## Y₉Mg₄₂Sc₄Pt₁₃ (Pnma)
ML-DFT (r2SCAN) results
mass density: 5.23 g/cm3

## gold(III) selenide (C2)
ML-DFT (r2SCAN) results
estimated smallest direct gap: 0.69 eV

## Sm2O2(O2) (P3121)
ML-B3LYP results
cell volume per atom: 13.8 A^3/atom

## Ti₂In₂GaCu (P2₁/m)
ML-DFT (r2SCAN) results
largest principal value of ω_p: 2.92 eV

## KTi₂OTe₂ (P4/mmm)
ML-r2SCAN+rVV10 results
density of states at the Fermi level with spin-orbit coupling: 0.207 per eV per atom

## Ba₁₀Ti₅MnGe₅Te₃ (Amm2)
ML-r2SCAN+rVV10 results
largest principal value of ω_p: 1.49 eV

## NaCaAlH₆ (P-31c)
ML-r2SCAN shifted to the HSE06 gap results
ordinary refractive index at 589 nm: 1.88

## Sc6Mn15Cu2SbS27 (P-4m2)
ML-DFT (r2SCAN) results
unscreened Drude plasma frequency ħω_p: 1.21 eV

## LiMn₂Co₂Sb₂ (P-4m2)
ML-DFT (r2SCAN) results
min. plasma freq.: 3.08 eV

## Y₆Ge₃TeSe₂ (C2/m)
ML-r2SCAN+rVV10 results
average interband dielectric loss factor ε″ over the 800–2500 nm band: 12.6

## V₂NiGe (P4/mmm), neutral germanium vacancy defect, Ge-rich
ML-DFT (r2SCAN) results
change in total magnetization: 0.03 μ_B

## Ca₁₄Ga₄Co₃As₇Pt₁₄ (Immm)
ML-DFT (r2SCAN) results
elastic constant C33: 148 GPa